Machine-learning estimates.

According to ML-HSE06, Si3Cl4N2H2 in I-42m, #121 has a predicted bandgap of 6.07 eV.
According to ML-HSE06, Ba3Sc2O5Se in C2, #5 has a predicted bandgap of 3.82 eV.
At the ML-HSE06 level, Cs4Co3F10 in Cmce shows a predicted bandgap of 4.89 eV.
According to ML-HSE06, NiGaO3 in P-1 has a predicted bandgap of 2.14 eV.
According to ML-HSE06, AcSc15In32O72 in P3 has a predicted bandgap of 3.94 eV.
At the ML-HSE06 level, Sr5EuYAl(GdO3)6 in P1, #1 shows a predicted bandgap of 1.91 eV.
According to ML-HSE06, Pr2NiZrO6 in P21/c, #14 (remark: 4f levels left out) has a predicted bandgap of 5.12 eV.
According to ML-HSE06, RbK3Se2 in P-4m2, #115 has a predicted bandgap of 2.92 eV.
According to ML-HSE06, HfRhZn11 in C2/m, #12 has a predicted bandgap of 0.00 eV.
At the ML-HSE06 level, LiGa3N2O2F12 in R-3m, #166 shows a predicted bandgap of 4.80 eV.
According to ML-GW (G0W0@HSE06), ZnRu4O10 in P42/mnm, #136 has a predicted bandgap of 0.63 eV.
According to ML-HSE06, Zn2NH in Pna21 has a predicted bandgap of 2.16 eV.
At the ML-HSE06 level, LiV2O5 in Pmmn, #59 shows a predicted bandgap of 1.53 eV.
According to ML-HSE06, CaBi2ZrO6 in R3 has a predicted bandgap of 4.30 eV.
According to ML-HSE06, Zr2TiSe4 in C2/m has a predicted bandgap of 0.00 eV.
According to ML-HSE06, Hf3Ti9InGa3N20 in P-1, #2 has a predicted bandgap of 1.40 eV.